# Approximate values from a learned model

- LiLaO2 [P21/c], Li vacancy: ML-r²SCAN with HSE06 band edges (remark: further charges may be stable) (-1/0) level relative to the valence band maximum 0.84 eV
- monoclinic Rb3CeF7 [#8], V_{Ce}: ML-HSE06 (remark: further charges may be stable) (-1/0) level relative to the valence band maximum 2.57 eV